Estimates, from a fitted model

For each compound: ML-estimated elastic constant C11 [GPa]; ML-estimated atomic volume Ω [Å³]
Cr₆BaS₁₀ 116 18.08
Cs₆MnTe₅Hg 26.7 44.9
CrNaKO₄ 61 15.69
KF₀.₅Br₀.₅ 45.9 26.7
LuSiNi₂B₂ 289 11.57
MnSi₂ 332 12.21
TbB₂Pd₂C 263 12.61
Mg₁₁La 67 24.8